A fitted model's guesses for known or invented materials (not simulated directly)

When Sm2Pd2In in P4/mbm is calculated with ML-DFT (r2SCAN), the ρ(300 K) is 39.7 μΩ·cm.
We ran ML-DFT (r2SCAN) on Pt9Mn2Hf in P1, no. 1 and found that its ρ(300 K) is 35.0 μΩ·cm.
We ran ML-PBEsol + SOC on ZrMo in P4/nmm, no. 129 and found that its ρ(300 K) is 25.3 μΩ·cm.
When Ti2GaC in P63/mmc is calculated with ML-DFT (r2SCAN), the ρ(300 K) is 14.4 μΩ·cm.
We ran ML-PBEsol + SOC on SnNiMg in F-43m, no. 216 and found that its ρ(300 K) is 7.6 μΩ·cm.
We ran ML-DFT (r2SCAN) on Ga3VBa6N in I-4, no. 82 and found that its ρ(300 K) is 212 μΩ·cm.
When Pd4YGe6 in I-42m, no. 121 is calculated with ML-PBEsol + SOC, the ρ(300 K) is 67 μΩ·cm.
When BiPd4Se in Imma, no. 74 is calculated with ML-DFT (r2SCAN), the ρ(300 K) is 48 μΩ·cm.
We ran ML-DFT (r2SCAN) on Ti5FeNd in P4/mmm, no. 123 and found that its ρ(300 K) is 83 μΩ·cm.
We ran ML-PBEsol + SOC on RuNiSe4 in P21/c, no. 14 and found that its ρ(300 K) is 75 μΩ·cm.
When Pt2Ir3Ga7LaLi3 in R-3m, no. 166 is calculated with ML-DFT (r2SCAN), the ρ(300 K) is 25.3 μΩ·cm.
When V2O in Pbcn is calculated with ML-DFT (r2SCAN), the ρ(300 K) is 73 μΩ·cm.